Estimated by a model fitted to DFT

Fm-3m Co2MnSi(110) on Pm-3m MgAg(100)
functional: ML-predicted r²SCAN+rVV10
work per unit area to separate the interface into two free surfaces: 2.5 J/m^2

interface between Ag(111) and HfSi2(111)
functional: ML-predicted r²SCAN+rVV10
remark: this method has passed no lab check, and failed one on pairs that react
reversible work per unit area to separate the interface into two free surfaces: 2 J/m^2

Zr5Te6(10-11) on a CoPt(001) substrate
functional: ML-predicted r²SCAN+rVV10
work per unit area to separate the interface into two free surfaces: 2.33 J/m^2

Al(100) on a VB2(10-12) substrate
functional: ML-predicted r²SCAN+rVV10
work per unit area to separate the interface into two free surfaces: 3.21 J/m^2

Fm-3m Au(111) on Pm-3m AuZn(110)
functional: ML-predicted r²SCAN+rVV10
work per unit area to separate the interface into two free surfaces: 2.38 J/m^2

TiSi2(010) (Cmcm) on a Pb2ZrTiO6(110) [perovskite (100)] substrate
functional: ML-predicted r²SCAN+rVV10
remark: this method failed a lab check: work of separation
work per unit area to separate the interface into two free surfaces: 1.8 J/m^2

Fm-3m TbAs(100) on Fm-3m ErSb(100)
functional: ML-predicted r²SCAN+rVV10
work per unit area to separate the interface into two free surfaces: 0.97 J/m^2

TaGe2(10-10) on a hexagonal Co(10-10) substrate
functional: ML-predicted r²SCAN+rVV10
work per unit area to separate the interface into two free surfaces: 3.44 J/m^2

Nb3Al2C(100) on a HfO2(001) (Pbca) substrate
functional: ML-predicted r²SCAN+rVV10
remark: this method failed a lab check: work of separation
work per unit area to separate the interface into two free surfaces: 2.31 J/m^2

Si(110) on a Ca3SiO(100) substrate
functional: ML-predicted r²SCAN+rVV10
work per unit area to separate the interface into two free surfaces: 1.88 J/m^2

Ta5B6(010) on an AgGaSe2(101) substrate
functional: ML-predicted r²SCAN+rVV10
remark: this method failed a lab check: work of separation
work per unit area to separate the interface into two free surfaces: 1.74 J/m^2

Ca(001) on C(110) (diamond structure)
functional: ML-predicted r²SCAN+rVV10
remark: this method failed its lab check
reversible work per unit area to separate the interface into two free surfaces: 2.8 J/m^2

interface between CuAu(101) and CoSi2(111)
functional: ML-predicted r²SCAN+rVV10
remark: this method has passed no lab check, and failed one on pairs that react
reversible work per unit area to separate the interface into two free surfaces: 2.84 J/m^2

NbGa3(001) on a Ga2AsP(112) [zincblende (110)] substrate
functional: ML-predicted r²SCAN+rVV10
remark: this method failed a lab check: work of separation
work per unit area to separate the interface into two free surfaces: 1.68 J/m^2

Y3Ge4(001) on a ZrSe3(001) substrate
functional: ML-predicted r²SCAN+rVV10
remark: this method failed a lab check: work of separation
work per unit area to separate the interface into two free surfaces: 1.25 J/m^2

V3Sb(100) on a Ti2InN(0001) substrate
functional: ML-predicted r²SCAN+rVV10
work per unit area to separate the interface into two free surfaces: 3.89 J/m^2